Surrogate-model predictions

Compound & Method & Remark & W$_{sep}$ [J/m²] \\
\hline
Au(111) on InOF(100) & ML-estimated r2SCAN+rVV10 & this method failed a lab check: work of separation & 0.86 \\
BaO(100) on AlP(100) & ML-estimated r2SCAN+rVV10 & - & 1.7 \\
InGaO$_{3}$(0001) on AlInAs$_{2}$(112) [zincblende (110)] & ML-estimated r2SCAN+rVV10 & - & 1.57 \\
Pm-3m TiIr3(110) on P63/mmc MnAs(10-10) & ML-estimated r2SCAN+rVV10 & - & 3.7 \\